Estimated by a model fitted to DFT

α-Al2O3, nearest-neighbor pair of a Ge_Al substitution and Ba at an Al site; surrogate HSE06 (remark: shallow levels aren't counted); transition level below conduction band (0/-2): 2.08 eV
β-Si3N4, Zr on Si's site next to interstitial H; estimated HSE06 (remark: shallow levels aren't counted); transition level below conduction band (+1/-1): 2.77 eV
rutile SnO2 (space group P42/mnm), first-neighbour pair formed by the Ti_Sn substitutional defect and a single Ba atom replacing Sn; estimated HSE06 (remark: shallow levels aren't counted); ε(-1/-2) measured down from the conduction band edge: 1.26 eV
2H-AlN, O interstitial paired with Li on the Al sublattice at nearest-neighbour distance; ML-predicted HSE06 (remark: shallow levels aren't counted); transition level below conduction band (+1/0): 5 eV
hexagonal La2O3, Cu_i interstitial beside As on the O site; ML-HSE06 (remark: shallow levels aren't counted); ε(+2/+1) measured down from the conduction band edge: 3.03 eV
monoclinic HfO2, Ba on the Hf site beside B on the Hf site; surrogate HSE06 (remark: shallow levels aren't counted); depth of the 0/-1 level below the CBM: 4.79 eV
C (space group Fd-3m), 1NN complex of the H interstitial with the B-on-C substitution; ML-estimated HSE06 (remark: shallow levels aren't counted); -1/-2 level below the conduction band minimum: 0.25 eV
4H-SiC, F_C-Li_i complex; ML-estimated HSE06 (remark: shallow levels aren't counted); charge transition level (+4/+2) below the conduction band minimum: 2.83 eV
zircon-type HfSiO4, Mg replacing a Hf atom next to a P_Si substitution; surrogate HSE06 (remark: shallow levels aren't counted); energy of the -3/-5 transition below the conduction band bottom: 0.13 eV
wurtzite GaN, single Hf atom replacing Ga next to an empty N lattice site; ML-estimated HSE06 (remark: shallow levels aren't counted); +1/0 transition level relative to the CBM (downward): 0.79 eV
β-Ga2O3, Cd substituting for Ga and an interstitial O atom on neighbouring sites; ML-HSE06 (remark: shallow levels aren't counted); +1/0 thermodynamic level below the CBM: 3.44 eV
α-quartz SiO2, nearest-neighbor pair of a Li_Si substitution and substitutional hafnium on the silicon sublattice; ML-estimated HSE06 (remark: shallow levels aren't counted); charge transition level (-2/-3) below the conduction band minimum: 3.27 eV